# Estimates from a network trained on simulations for possibly hypothetical materials (not calculations)

Zr3Si2 on AlN(000-1) by ML-r²SCAN → interface energy per unit area 2.14 J/m²
SrCaCrIn₁₀Fe (No. 160) by ML-r²SCAN → modulus of elasticity in shear 21.7 GPa
KScSe₂O₈ (No. 164), (101̄0) facet, from the bulk band edges by ML-HSE → valence band maximum below the vacuum level 10.13 eV
V3S5 (P1), N on S's site by ML-r2SCAN+rVV10 with HSE06 band edges (remark: further charges may be stable) → (+/0) level relative to the valence band maximum 0.25 eV
CuAu₂ (No. 194) by ML-r²SCAN → intrinsic resistivity at 300 K 5.0 μΩ-cm
Ga2P3N7 (P-421m), temperature: 300 by ML-r²SCAN → mean κ_lat at room temperature with no phonon–isotope scattering (r2SCAN phonon BTE) 11.6 W/m·K
Ca₂Ni₄GaSi₃ (No. 115) by ML-r²SCAN → modulus of elasticity in shear 49 GPa
K₆OSe₂ (No. 2) by ML-r²SCAN → modulus of elasticity in shear 8.6 GPa